Approximate values from a learned model for known or invented materials

The (100) surface of K2RuAu3I15 (Cmce) (from the bulk band edges) was studied in ML-HSE06, where its ionization potential (IP) equals 6.36 eV.

Ti6Ir2N (C2/m, monoclinic) was studied in ML-optB86b-vdW, where its E_form equals -0.95 eV/atom.

Within ML-r2SCAN+rVV10, titanium nitride (001) on top of baddeleyite-type hafnium oxide (111) (remark: this method failed a lab check) is found to have a separation work of 1.09 J/m^2.

Within ML-r2SCAN, zinc silicon nitride (ZnSiN2) (Cm, monoclinic) is found to have a static relative permittivity of 9.2.

Within ML-r2SCAN on a learned potential's paths, Cu migration by the vacancy mechanism in Y6PtCu5 (Cmmm) (path: the easiest) is found to have a migration energy barrier of 0.95 eV.

WAl2 (C2/m, monoclinic) was studied in ML-r2SCAN, where its B0 equals 171 GPa.

Within ML-r2SCAN, SmCu2As2 (P4/nmm, tetragonal) is found to have a plasma frequency of 4.58 eV.

Within ML-r2SCAN+rVV10, monoclinic molybdenum dioxide (10-1) on an indium monoselenide (0001) (P-6m2) substrate (remark: this method failed a lab check) is found to have an ideal work of separation (W_sep) of 0.24 J/m^2.

Within ML-r2SCAN, LaMnNi2 (Cmcm) is found to have an estimated VBM–CBM gap of 0.00 eV.

Within ML-r2SCAN, Cs3La3MnH17 (P1, triclinic) is found to have an electron effective mass of 3.9 mₑ.

InAl31N32 (Imm2, orthorhombic) was studied in ML-HSE06+D3, where its estimated VBM–CBM gap equals 5.09 eV.

amorphous S86Si7As7 was studied in ML-r2SCAN+D3 (remark: a learned potential made the glass), where its estimated energy gap excluding band tails equals 2.48 eV.